Surrogate-model predictions

Q: What does ML-predicted HSE06 give for B on Si's site next to C on Ge's site in zinc-blende SiGe (an ordered alloy)?
A: The binding energy (positive if they attract) (B_Si(-1) + C_Ge(0) → B_Si–C_Ge(-1)) is -0.48 eV.

Task: estimate the ML-HSE06 result for carbon substituting for zinc next to nitrogen in place of one selenium atom in sphalerite ZnSe.
Answer: charge-neutral pair binding energy 2.27 eV

Q: What does estimated HSE06 give for F at an O site paired with Sb in place of one Zr atom in m-ZrO2?
A: The energy lowering upon pairing, F_O(+1) + Sb_Zr(-1) → F_O–Sb_Zr(0) is 0.44 eV.

Q: What does ML-estimated HSE06 give for a complex of Mg in place of one Ga atom and an Y_Ga substitution in wurtzite GaN (space group P63mc)?
A: The association energy for Mg_Ga(-1) + Y_Ga(0) → Mg_Ga–Y_Ga(-1) is 0.01 eV.

Task: estimate the estimated HSE06 result for a complex of an interstitial N atom and an interstitial Na atom at nearest-neighbour separation in Si-I.
Answer: binding energy associated with N_i(-1) + Na_i(+1) → N_i–Na_i(0) 1.2 eV

Task: estimate the ML-estimated HSE06 result for Cl substituting for Si adjacent to Cl substituting for C in 4H-SiC.
Answer: association energy for Cl_C(+2) + Cl_Si(0) → Cl_C–Cl_Si(+2) 3.09 eV

Q: What does ML-HSE06 give for the Al_Ga-Fe_Ga complex in zinc-blende GaP (space group F-43m)?
A: The complex binding energy with E_F at the valence band's top is 0.05 eV.

Task: estimate the estimated HSE06 result for an interstitial N atom and one Si atom in place of a host In atom side by side in bixbyite In2O3.
Answer: binding energy of the +1 complex 1.05 eV

Q: What does estimated HSE06 give for Sr at a site normally held by Hf immediately neighbouring a single Be atom replacing Zr in HfZrO4 (space group Pc) (an ordered alloy)?
A: The binding energy in the neutral charge state is 2.11 eV.

Task: estimate the surrogate HSE06 result for the Zn_Sn-Co_i complex in rutile SnO2 (space group P42/mnm).
Answer: association energy for Zn_Sn(-1) + Co_i(+2) → Zn_Sn–Co_i(+1) 2.93 eV

Task: estimate the estimated HSE06 result for the Ca_Ga-Ta_In pair in InGaZnO4 (space group P2/m) (an ordered alloy).
Answer: binding energy (attraction positive) for Ca_Ga(-1) + Ta_In(+2) → Ca_Ga–Ta_In(+1) 0.74 eV

Task: estimate the ML-HSE06 result for Li on Al's site next to interstitial vanadium (V, which isn't a vacancy) in alpha-Al2O3 (space group R-3c).
Answer: complex binding energy (positive = bound) for Li_Al⁻² + vanadiumᵢ⁺¹ ⇌ (Li_Al–vanadiumᵢ)⁻¹ 1.5 eV